A fitted model's guesses (not calculations).

Zr2RhPt [Amm2] / ML-r2SCAN / R at λ = 650 nm 53.2 %